Estimates for ideal, clean interfaces

formula, functional, remark, work of separation W_sep [J/m^2]
hexagonal Ti2GaC (0001) on fcc Cu (100), ML-predicted r2SCAN+rVV10, -, 4.4
tetragonal InBi (001) on tetragonal BiOI (001), ML-predicted r2SCAN+rVV10, this method failed a lab check: work of separation, 0.2